Source of all values: a machine-learned model estimating the named method's output, not calculations or measurements. Some random noise has been added.

Evaluating the complex binding energy (isolated defects minus complex) for neutral pair from neutral constituents for Na<sub>i</sub>-V<sub>Ge</sub> in α-Ge with ML-HSE06 gives about 1.59 eV.
Method: ML-HSE06; property: binding energy Eb (positive means attraction) for neutral defects; structure: the complex formed by a substitutional In atom and a substitutional Te atom in diamond-cubic germanium; value: 1.6 eV.
Evaluating the pairing energy (positive means attraction) for neutral defects for As incorporated on the Ge sublattice adjacent to Hf incorporated on the Ge sublattice in zinc-blende SiGe (an ordered alloy) with ML-HSE06 gives about 0.8 eV.
If you need the pairing energy (neutral pair from neutral constituents, positive means attraction) for a Ru–Cl defect pair (Ru_Ge–Cl_Ge) in Ge, ML-HSE06 gives about 1.61 eV.
In ML-HSE06, the E_bind for neutral defects (energy released on pairing) associated with S on Ge's site next to Ta on Ge's site in diamond-cubic Ge (Fd-3m) is 1.45 eV.
Going by ML-HSE06, the interstitial trapping energy for a complex of one vacancy and one Sn on adjoining lattice sites in diamond-cubic Ge (Fd-3m) with a single Ti interstitial attached (remark: all defects neutral) should be about 2.6 eV.
For Hf on Ge's site next to interstitial S in zinc-blende SiGe (F-43m, an ordered alloy), the E_bind (neutral pair from neutral constituents, > 0 is attractive) at the ML-HSE06 level of theory is 2.18 eV.
The ML-HSE06 number for the trapping energy (energy released when the neutral cluster binds one more neutral interstitial) of Zn at an interstitial site trapped by a single S3V defect in diamond cubic Si (Fd-3m) is 2.4 eV.
For an interstitial B atom neighboring an interstitial Zn atom in diamond cubic Si, ML-HSE06 gives the pair binding energy (positive if bound) for neutral pair from neutral constituents as 1.5 eV.
In this work, the full dissociation energy (cost of separating the cluster into a vacancy and individual dopants, all neutral) for the SnTe3V cluster in diamond cubic Si (Fd-3m) at the ML-HSE06 level is 8.8 eV.
Using ML-HSE06, we find that the association energy (isolated defects minus complex) for neutral defects for interstitial Al next to interstitial B in zinc-blende SiGe (F-43m, an ordered alloy) is about 2.0 eV.
What does ML-HSE06 give for the binding energy E_b (neutral defects, energy cost of separating the pair) of a defect pair of Zn at an interstitial site and Cl at an interstitial site in α-Ge? 0.87 eV.
The entry for the platinum-hafnium pair (Pt_{Si}–Hf_{Si}) in zinc-blende SiGe (F-43m, alloy in an ordered configuration) records the ML-HSE06 binding energy (positive if they attract) (between neutral defects) as 0.8 eV.
